Surrogate-model predictions

With surrogate HSE06, we obtain for In on Si's site next to Zn on Si's site in diamond cubic Si (Fd-3m) a binding energy of the complex for Fermi level at the conduction band minimum (positive = bound) of -0.25 eV.
Calculations on a defect pair of Ca-site Hf and interstitial Ni in calcium fluoride (No. 225) with estimated HSE06 yield a binding energy of the complex for Hf_Ca (q = +2) + Ni_i (q = +1) → (Hf_Ca–Ni_i) (q = +3) (positive = bound) of -0.72 eV.